Properties predicted by machine learning for known or invented materials (not first-principles results)

We ran ML-r2SCAN+rVV10, quasi-harmonic to first order on ScSb (P63/mmc) and found that its mean linear thermal expansion at 300 K by r2SCAN is 10 10⁻⁶/K.
We ran ML-r2SCAN meta-GGA on VMn7 (P-6m2) and found that its mean linear thermal expansion at 300 K is 15 ppm/K.
When SrLa20Sn6Bi9 (Pm-3m) is calculated with ML-r2SCAN meta-GGA, the mean linear thermal expansion at 300 K is 11 ppm/K.
When Al2InNi9 (P-62m) is calculated with ML-r2SCAN meta-GGA, the mean linear thermal expansion at 300 K is 12 ppm/K.